Ra2SiO4 (space group Fddd, #70) by ML-DFT-r2SCAN → ε(0) 13.2